NiAs(10-10)/Ba4Sb2O(001) by ML-r2SCAN+rVV10 with HSE06 band edges (remark: this method failed a lab check) -> Schottky barrier height for electrons 0.66 eV
HoTe(100)/MgGeP2(001) by ML-r2SCAN+rVV10 with HSE06 band edges (remark: this method failed a lab check; 4f levels left out) -> Schottky barrier height for electrons 0.95 eV
P6/mmm NdGa2(0001) on F-43m CdS(111)A, fit 3 by ML-r2SCAN+rVV10 with HSE06 band edges (remark: this method failed a lab check; 4f levels left out) -> Schottky barrier height for electrons -0.07 eV
Sm(0001)/PtS(101) by ML-r2SCAN+rVV10 with HSE06 band edges (remark: this method failed a lab check; 4f levels left out) -> Schottky barrier height for electrons 0.64 eV
Mo3Al2C(110)/SrAgP(10-10) by ML-r2SCAN+rVV10 with HSE06 band edges (remark: this method failed a lab check) -> Schottky barrier height for electrons 0.92 eV
Pm-3m ZrIr3(100) on Fm-3m NaF(100) by ML-r2SCAN+rVV10 with HSE06 band edges (remark: this method failed a lab check) -> Schottky barrier height for electrons 2.72 eV
NdSe(100)/SrCO3(101) by ML-r2SCAN+rVV10 with HSE06 band edges (remark: this method failed a lab check; 4f levels left out) -> Schottky barrier height for electrons 0.95 eV
Ti3Al(10-10)/BaMg2As2(0001) by ML-r2SCAN+rVV10 with HSE06 band edges (remark: this method failed a lab check) -> Schottky barrier height for electrons 0.28 eV